Machine-learning estimates for real and hypothetical materials (not simulated directly)

compound; symmetry; system; functional; remark; result
As16Ge23Se10Si15Te36 glass; -; -; ML-r²SCAN+D3; a learned potential made the glass; energy of formation (E_form) 0.02 eV atom⁻¹
GaAl3N4; Pm; C on N's site; ML-HSE06; further charges may be stable; E(+1/0) - E_VBM 0.64 eV
Sm5CoBi2; Pnma; -; ML-r²SCAN+rVV10; 4f levels left out; estimated bandgap 0.00 eV
Imm2 Cu2SnTe3(010)/C2/m TiO(20-1) interface; -; -; ML-r²SCAN+rVV10; this method failed a lab check; work of interfacial separation 1.49 J/m²
Hf0.8Ti0.12Zr0.05Si0.03O2 glass; -; -; ML-r²SCAN with HSE06's shift; "a learned potential made the glass; this method failed a lab check"; estimated Tauc optical gap 4.39 eV
non-crystalline B9Fe30Nb48P13; -; -; ML-r2SCAN; a learned potential made the glass; mass density 7.62 g/cm3
Mg2ZnSeS2; Cmc21; -; ML-r²SCAN, quasi-harmonic to first order; -; direction-averaged linear expansion coefficient α_L(300 K) computed with the r2SCAN functional 6.1 ppm/°C
cubic Ta-Nb-In compound TaNb12In3; Fm-3; -; ML-r2SCAN; -; shear modulus 59 GPa